Surrogate-model predictions for materials that may not exist (not simulated directly):

Crystal; Space group; Case; Method; Result
Lu2IrAg; P4/mmm; (001) surface; ML-DFT-r2SCAN; E_ads(Cl) from r2SCAN -2.87 eV
HfUN2(10-14) surface; R-3m; -; an ML model of the study of adsorption in HSE06 (starting from r2SCAN's structures); S adsorption energy (HSE06) -2.11 eV
Zr5S4; I4/m; (110) surface; ML-RPBE; hydrogen adsorption energy calculated with the RPBE functional -0.40 eV
Rh2CuNi(110) surface; Fm-3m; -; an ML model of the study of adsorption in HSE06+D4 (starting from r2SCAN's structures); energy of adsorption of CH3 from the D4-corrected HSE06 hybrid functional 0.37 eV
RhCa4Ge(21-1) surface; C2/c; -; ML-DFT-r2SCAN; E_ads(H) from r2SCAN -0.79 eV
GaNi2(0001) surface; P-3m1; -; ML-BEEF-vdW, on RPBE's structures; energy of adsorption E_ad of oxygen at the BEEF-vdW level 0.45 eV
AgIn2LiTe4(100) surface; I-4; -; ML-DFT-r2SCAN; E_ads(H) from r2SCAN 0.40 eV
In2Ti2N(21-30) surface; P6_3/mmc; -; ML-DFT-r2SCAN; OH adsorption energy using the regularized-restored SCAN (r²SCAN) functional -1.84 eV
Ga2Ta(11-20) surface; P6_422; -; an ML model of the study of adsorption in HSE06+D4 (starting from r2SCAN's structures); energy change on nitrogen adsorption using the HSE06 hybrid functional with Grimme's D4 dispersion -1.54 eV
VRh(103) surface; P4/nmm; -; ML-DFT-r2SCAN; E_ads(H) from r2SCAN -0.92 eV
SnZnAsP(001) surface; I2_12_12_1; -; ML-RPBE; nitrogen adsorption energy calculated with the RPBE functional 0.94 eV
Pd3Li4(10-17) surface; R-3m; -; ML-RPBE; RPBE adsorption energy of CO -1.31 eV
CoFeSc2Sb4(11-20) surface; R-3c; -; an ML model of the study of adsorption in HSE06+D4 (starting from r2SCAN's structures); energy of adsorption of CH3 from the D4-corrected HSE06 hybrid functional 0.23 eV
NiGeO3; Ibca; (111) surface; an ML model of the study of adsorption in HSE06+D4 (starting from r2SCAN's structures); energy of adsorption of OH from the D4-corrected HSE06 hybrid functional 0.72 eV
RbAsP2O7(100) surface; C2; -; ML-RPBE; RPBE adsorption energy of OH 1.65 eV
PdSi(101) surface; Pnma; -; ML-RPBE; carbon adsorption energy calculated with the RPBE functional 3.18 eV
CdNaSbS3(221) surface; C2/c; -; ML-RPBE; RPBE adsorption energy of CO -0.10 eV
Ga4Na3Cs6Sb3Se8(010) surface; P2/c; -; an ML model of the study of adsorption in HSE06+D4 (starting from r2SCAN+rVV10's structures); energy change on hydrogen adsorption using the HSE06 hybrid functional with Grimme's D4 dispersion 0.73 eV
Ga2TiO5; Cmcm; (011) surface; ML-RPBE; RPBE adsorption energy of NH2 0.96 eV
Al13Fe16(111) surface; I-43m; -; ML-RPBE; sulfur adsorption energy calculated with the RPBE functional -2.11 eV
Au2Ti(110) surface; I4_1/amd; -; an ML model of the study of adsorption in HSE06 (starting from r2SCAN+rVV10's structures); S adsorption energy (HSE06) -1.79 eV
Nb3HfB4(100) surface; Pm-3m; -; ML-RPBE; oxygen adsorption energy calculated with the RPBE functional -2.05 eV
Cu7Fe2Y2Ca(211) surface; Pbam; -; ML-RPBE; RPBE adsorption energy of CO -1.54 eV
VO(PO4); P4/n; (110) surface; ML-RPBE; hydrogen adsorption energy calculated with the RPBE functional -0.90 eV